Machine-learning estimates, not calculations

beta-Ga2O3, complex of an extra Ga atom between lattice sites and Y substituting for Ga at nearest-neighbour separation
functional: ML-estimated HSE06
remark: shallow levels aren't counted
+3/+1 level, VBM-referenced: 3.61 eV

HfZrO4 [Pc], substitutional Mg on the Hf site adjacent to substitutional Ba on the Zr site, an ordered alloy
functional: ML-estimated HSE06
remark: shallow levels aren't counted
ε(+1/0) above the valence band maximum: 0.76 eV

wurtzite AlN, substitutional S on the N sublattice paired with a Cr_i interstitial
functional: ML-HSE06
remark: shallow levels aren't counted
transition level above valence band (+1/0): 4.74 eV

monoclinic ZrO2, nearest-neighbor pair of an extra, interstitial iron atom and tungsten at a zirconium site
functional: ML-predicted HSE06
remark: shallow levels aren't counted
ε(+3/+2) above the valence band maximum: 2.59 eV

quartz-type GeO2, As on the O site paired with a Be atom at an interstitial site
functional: estimated HSE06
remark: shallow levels aren't counted
+4/+3 level relative to the VBM: 0.45 eV

4H-SiC, Pd_C-Sb_Si pair
functional: estimated HSE06
remark: shallow levels aren't counted
transition level above valence band (+2/+1): 0.75 eV

h-BN [P63/mmc], Y on B's site next to interstitial Be
functional: ML-HSE06
remark: shallow levels aren't counted
0/-1 charge-state transition energy above the VBM: 5.27 eV

monoclinic HfO2, complex of Ca substituting for Hf and a N_i interstitial
functional: ML-estimated HSE06
remark: shallow levels aren't counted
ε(0/-1) − E_V: 2.5 eV

ZrSiO4 [I41/amd], first-neighbour pair formed by the Sc_Si substitutional defect and the Hf_Zr substitutional defect
functional: ML-HSE06
remark: shallow levels aren't counted
+1/0 level, VBM-referenced: 0.33 eV

β-Si3N4, In_Si-Mn_i pair
functional: ML-HSE06
remark: shallow levels aren't counted
transition level above valence band (+2/+1): 0.75 eV

wurtzite GaN [P63mc], Si on N's site next to interstitial Be
functional: ML-HSE06
remark: shallow levels aren't counted
+2/+1 thermodynamic level (from VBM): 0.47 eV

alpha-Al2O3 [R-3c], Mg_Al-Ta_Al pair
functional: surrogate HSE06
remark: shallow levels aren't counted
+1/0 thermodynamic level (from VBM): 5.12 eV

rutile TiO2, substitutional B on the Ti sublattice beside Al in place of one Ti atom
functional: estimated HSE06
remark: shallow levels aren't counted
0/-2 ionization level above the VBM: 0.73 eV

α-quartz SiO2, Cu on Si's site next to Sn on Si's site
functional: estimated HSE06
remark: shallow levels aren't counted
ε(-2/-3) above the valence band maximum: 4.94 eV

hexagonal La2O3 [P-3m1], Cd_La-Hf_La pair
functional: surrogate HSE06
remark: shallow levels aren't counted
position of the -2/-3 level above the VBM: 5.11 eV